Rough figures, taken from calculations and perturbed at random

approximate HSE06 run on monoclinic HfO2, Zr_Hf–Sn_Hf center finished: binding energy (positive if they attract) (Sn_Hf(0) + Zr_Hf(0) → Sn_Hf–Zr_Hf(0)) = -0.07 eV